Rough figures, taken from calculations and perturbed at random

Task: estimate the approximate HSE06 result for C on O's site next to Y on Hf's site in polar orthorhombic HfO2 (remark: the host may rearrange around C_O–Y_Hf(+3)).
Answer: ε(+3/+1) − E_V 2.65 eV